ML estimates for known or invented materials (not calculations)

crystal & symmetry & system & functional & remark & result \\
\hline
crystalline AlHf/a-Al2O3 gate stack & - & - & ML-r²SCAN & a learned potential made the glass & unrelaxed work of separation 2.87 J/m² \\
HfPt5Si & #5 & (100) face & ML-r²SCAN & - & work function 5.09 eV \\
Tb2MgRh2 & #51 & (010) face & ML-r²SCAN & - & work function 3.32 eV \\
K4Li4Ca2ReBr16 & #15 & - & ML-HSEsol & without LO-TO splitting & top optical phonon 325 cm-1 \\
PbMoO4 & I41/amd & temperature: 300 & ML-r²SCAN & - & mean lattice thermal conductivity with one isotope of each element at 300 K by the Boltzmann equation in r2SCAN 1.26 W/(m K) \\
Ag2CdGeTe4 & #82 & - & ML-r2SCAN+rVV10 & - & mean lattice thermal conductivity with one isotope of each element at 300 K by the Boltzmann equation in r2SCAN 0.81 W/(m K) \\
La3Pa2TeSeN5 & P1 & - & ML-r²SCAN & - & hole mass 1.10 m_e \\
non-crystalline Ta21.5Mg13.5B1.5O51.4N12.1 & - & - & ML-r²SCAN & a learned potential made the glass & static dielectric constant 17.6 \\